Estimates for ideal, clean interfaces

film of SiGe(110) on CuInS2(103); ML-predicted r²SCAN+rVV10; work of interfacial separation 1.72 J m⁻²
P21/c Co2Al9(001) on P63/mmc V2GaC(0001); ML-predicted r²SCAN+rVV10; work of interfacial separation 4.34 J m⁻²
La(001) on TaN-ended TaN(0001) (ε-TaN structure); ML-predicted r²SCAN+rVV10 (remark: this method has passed no lab check, and failed one on pairs that react); work of separation (WoS) 3.44 J m⁻²
Fd-3m TiW(110) [bcc (110)] on Pbam Ru5Si3(110); ML-predicted r²SCAN+rVV10; work of interfacial separation 5.13 J m⁻²
film of ScPd3(110) on SiS2(010); ML-predicted r²SCAN+rVV10 (remark: this method failed a lab check: work of separation); work of interfacial separation 1.18 J m⁻²
film of fcc Co(100) on IrSb3(110); ML-predicted r²SCAN+rVV10 (remark: this method failed a lab check: work of separation); work of interfacial separation 2.78 J m⁻²
Ca(111) on monazite-type LaPO4(001); ML-predicted r²SCAN+rVV10 (remark: this method failed a lab check: a work of adhesion's change between two substrates); work of separation (WoS) 1.02 J m⁻²
I4/mcm CuAl2(101) on Cmce CoGe2(111); ML-predicted r²SCAN+rVV10; work of interfacial separation 2.18 J m⁻²